Properties predicted by machine learning for known or invented materials (not simulated directly):

Within ML-r²SCAN+rVV10, monoclinic LiSr₂ScTe₄ (P2/m) is found to have a m_h* of 0.55 m_e.

triclinic K₂PdCl₄F₂ (P1) was studied in ML-r²SCAN+rVV10, where its m_h* equals 2.57 m_e.

trigonal MgNi₂Cl₆ (P3̄1m) was studied in ML-r²SCAN+U, where its m_h* equals 2.97 m_e.

K3VZn2SiP5 (Cc) was studied in ML-HSE06 with spin-orbit coupling where it matters, averaged at 300 K, over all directions, where its avg. m_h* at the HSE06 level equals 1.84 m_e.

monoclinic Zr₂CoIrSb₂ (Pm) was studied in ML-DFT-r2SCAN, where its m_h* equals 0.97 m_e.

Ga24B2Sb3As23 (F-43m) was studied in ML-HSE06 with spin-orbit coupling where it matters, averaged at 300 K, over all directions, where its avg. m_h* at the HSE06 level equals 0.34 m_e.

cubic Ba₄TaFe₂SbO₁₂ (Fm3̄m) was studied in ML-r²SCAN+U, where its m_h* equals 1.53 m_e.

Na3Ag3CoCl8 (R-3m) was studied in ML-r²SCAN+U, where its m_h* equals 2.52 m_e.

Within ML-r²SCAN+rVV10, averaged at 300 K, CaInOF3 (Amm2) is found to have a ⟨m_h*⟩ of 3.21 m_e.

Within ML-r²SCAN+U, Mg2BeCrF9 (P4/mbm) is found to have a m_h* of 22.4 m_e.

Within ML-DFT-r2SCAN, RbH2AsO3S (Cm) is found to have a m_h* of 6.4 m_e.

Sr7Ga22SiGe2O46 (P-4m2) was studied in ML-DFT-r2SCAN, where its m_h* equals 7.1 m_e.

Within ML-r²SCAN+rVV10, monoclinic DyGaO₃ (C2/m) is found to have a m_h* of 2.98 m_e.

monoclinic Rb₂BeSiS₄ (Cm) was studied in ML-DFT-r2SCAN, where its m_h* equals 1.77 m_e.

monoclinic Rb₁₆Sb₇AsAu₈S₃₂ (C2/c) was studied in ML-r²SCAN+rVV10, where its m_h* equals 7.4 m_e.

C12H13NO3 (P21) was studied in ML-r²SCAN+rVV10, where its m_h* equals 9.5 m_e.

triclinic Ge₂₂H₃₀N₄O₂ (P1̄) was studied in ML-r²SCAN+rVV10, where its m_h* equals 2.15 m_e.

tetragonal Er₃Bi₄Cl₃O₉ (P4̄) was studied in ML-r²SCAN+rVV10, where its m_h* equals 2.01 m_e.

Within ML-r²SCAN+rVV10, trigonal SnB₆Se₈ (P3̄m1) is found to have a m_h* of 0.66 m_e.

Within ML-DFT-r2SCAN, mazorite (Ba₃(PO₄)₂) is found to have a m_h* of 3.6 m_e.

monoclinic FrLi₃S₂ (C2/m) was studied in ML-DFT-r2SCAN, where its m_h* equals 1.64 m_e.

tetragonal Sr₃Sc₂O₅Cl₂ (I4/mmm) was studied in ML-r²SCAN+rVV10, where its m_h* equals 1.70 m_e.

Within ML-r²SCAN+rVV10, monoclinic LuYO₂(O₂) (Cm) is found to have a m_h* of 2.27 m_e.

rhombohedral Ca₄Sc₂InBiO₁₀ (R3̄) was studied in ML-DFT-r2SCAN, where its m_h* equals 2.17 m_e.

monoclinic HgY₂Se₂S₂ (C2) was studied in ML-DFT-r2SCAN, where its m_h* equals 0.78 m_e.

Within ML-r²SCAN+rVV10, C24H32Lu2O22 (P-1) is found to have a m_h* of 11.1 m_e.

pyrochlore Y₂Mn₂O₇ was studied in ML-r²SCAN+U, where its m_h* equals 2.06 m_e.

orthorhombic I₂BrO₆ (Pbca) was studied in ML-r²SCAN+rVV10, where its m_h* equals 2.71 m_e.

orthorhombic KLiSO₄ (I222) was studied in ML-DFT-r2SCAN, where its m_h* equals 7.3 m_e.

Fe3AsO8 (P2) was studied in ML-r²SCAN+U, where its m_h* equals 3.3 m_e.

orthorhombic Y₃AsSe₆ (Cmc2₁) was studied in ML-DFT-r2SCAN, where its m_h* equals 1.00 m_e.

trigonal CoTiTeO₆ (P3̄1c) was studied in ML-r²SCAN+U, where its m_h* equals 6.0 m_e.